Machine-learning estimates, not calculations

estimated HSE06 gives the Ga_Zr-Ni_i complex in monoclinic ZrO2 a binding energy (positive if they attract) (between neutral defects) of 3.4 eV.